NiSnO₃ (space group Imma, no. 74), O vacancy (V_O) diffusion, ion charge: -2, path: the easiest
functional: ML-r2SCAN on a learned potential's paths
migration barrier: 0.93 eV

GaAl₂N₃ (space group Pnnm, no. 58), (100) facet
functional: ML-r²SCAN
ionization potential: 5.78 eV

Tb2Si2Ge (space group C2/c), (010) surface
functional: ML-r²SCAN
work function: 3.93 eV

In₄Cr₂Te (space group I4̄2d, no. 122), neutral In vacancy, In-rich conditions
functional: ML-r²SCAN
formation energy: 0.64 eV

Cd₃OS₂ (space group Fdd2, no. 43)
functional: ML-r2SCAN+rVV10
shear modulus: 15.5 GPa

Al₀.₇₅B₀.₂₅O₁.₅ glass
functional: ML-r2SCAN+rVV10
remark: a learned potential made the glass
formation energy: -3.04 eV/atom

Al₀.₆₉Hf₀.₁₇Sr₀.₀₈Ta₀.₀₆O₁.₆₀₅ glass
functional: ML-r²SCAN
remark: a learned potential made the glass
static dielectric constant: 11.2

TiScSi (space group I4/mmm, no. 139), Ti and Sc on each other's sites, charge: 0
functional: ML-r²SCAN
energy to exchange two nearby atoms: 0.50 eV

ThP2O7 (space group Cmcm), (110) surface, from the bulk band edges
functional: ML-HSE
ionization potential: 8.93 eV

Ba₂ThGeO₆ (space group P6₃/mmc, no. 194), Ba vacancy
functional: ML-HSE
remark: further charges may be stable
transition level above valence band (+1/0): 0.49 eV

NiZn₁₅Si₈O₃₂ (space group C2, no. 5)
functional: ML-r2SCANh
estimated band gap: 3.29 eV

Hf₂GaN (space group Im3̄m, no. 229)
functional: ML-r²SCAN
bulk modulus: 169 GPa

Y2Cu5Ni5SeS (space group Cm)
functional: ML-r²SCAN
estimated band gap: 0.00 eV

Y5SrZn2 (space group Pmc21)
functional: ML-r²SCAN
estimated band gap: 0.00 eV

STi gate on a-SiO₂
functional: ML-r²SCAN
remark: a learned potential made the glass
unrelaxed work of separation: 0.90 J/m²

GeCuSF (space group P4/nmm, no. 129)
functional: ML-r²SCAN
estimated band gap: 0.83 eV

Y₃ScZn₂ (space group P4/mmm, no. 123)
functional: ML-r²SCAN
plasma frequency: 2.66 eV

C14H16BrNO4 (space group P21)
functional: ML-r2SCAN+rVV10
mean electron effective mass: 8.6 electron masses

Rh₂ScSi (space group P4̄3m, no. 215), neutral Sc vacancy, Sc-rich conditions
functional: ML-r²SCAN
formation energy: 1.78 eV

YIrAl₂ (space group Cmcm, no. 63), (112) facet
functional: ML-r²SCAN
work function: 3.97 eV

Ca₂IrSe₇ (space group P4̄m2, no. 115)
functional: ML-r²SCAN
estimated band gap: 0.00 eV

RbAuGe₂Cl₆ (space group Pa3̄, no. 205), (111) facet
functional: ML-r²SCAN
surface energy: 0.09 J/m²

Hf₀.₈₂La₀.₁₂Al₀.₀₆O₁.₉₁ glass
functional: ML-r2SCAN+rVV10
remark: a learned potential made the glass
Young's modulus: 138 GPa

Ti (space group P6₃/mmc, no. 194), dilute V solute
functional: ML-r²SCAN
heat of solution from its element: 0.46 eV